Properties predicted by machine learning for known or invented materials (not simulated directly).

compound & symmetry & case & functional & result \\
\hline
VHgCuZn & F-43m & - & ML-r²SCAN & imaginary part of the interband dielectric function at 2 eV 18.3 \\
CsMg$_{5}$As$_{3}$WO$_{16}$ & P$\bar{1}$ & - & ML-r²SCAN + SOC & valence-band spin splitting Δ$_{v}$ 0.00 meV \\
Ba$_3$ThS$_7$ (barium thorium sulfide) & #44 & T = 300 K & ML-r²SCAN+rVV10 & phonon thermal diffusivity 1.89 mm²/s \\
La$_{2}$Sn$_{6}$AsSe$_{3}$ & C2/m & - & ML-r²SCAN & small-sphere absorption in water over the 700–1350 nm range 5.19 μm²/μm³ \\
TiLu$_{2}$O$_{5}$ & Cmcm & at 300 K & ML-r²SCAN & frequency at which the normalised accumulated lattice thermal conductivity reaches 90% 181 cm-1 \\
Ir$_{2}$VGa$_{5}$ & P$\bar{4}$m2 & - & ML-r²SCAN & real relative permittivity (n² − k²) at 633 nm 10.4 \\
NiZrY$_{2}$ & P4/mmm & - & ML-r²SCAN & ε″(633 nm) 16.7 \\
Ru$_{2}$TiGd$_{2}$Ca$_{4}$O$_{14}$ & I4/mmm & - & ML-r²SCAN & average sound speed v$_{avg}$ 4.31 km/s \\
Y4GeNS2 & P2/m & - & ML-r²SCAN & reflectance at a wavelength of 650 nm 30.2 % \\
Si6H14Bi2I8N2O4P2 & P21 & - & ML-r²SCAN+rVV10 shifted to the HSE06 gap & birefringence in the long-wavelength limit 0.075 \\
Ge4Bi4S5O6 & Cmmm & - & ML-r²SCAN+rVV10 & Ranganathan–Ostoja-Starzewski anisotropy index 1.84 \\
AuY4Pt5 & P4/mmm & - & ML-r²SCAN & imaginary part of the interband dielectric function at 1.5 eV 15.5 \\